Values estimated by a neural network for possibly hypothetical materials (not simulated directly)

Formula; Space group; System; Theory; Remark; Result
La7MgGaPtAu; Imm2; -; ML-DFT (r2SCAN); -; predicted band gap 0.00 eV
Ba3Zr2O6; I4/mmm; neutral O vacancy, O-rich; ML-DFT (r2SCAN); -; formation energy 6.46 eV
orthorhombic Zr3HfGe4; Pmmm; -; ML-DFT (r2SCAN); -; shear modulus 61 GPa
orthorhombic Sr2TiSiO6; P2_12_12_1; C at the O position, in the growth limit that most favours this defect; ML-r²SCAN with HSE06 band edges; further charges may be stable; formation energy with Fermi level in mid gap 2.81 eV